Q: What does ML-r²SCANh give for CdMgSi₂As₄ (C2)?
A: The static εr is 11.7.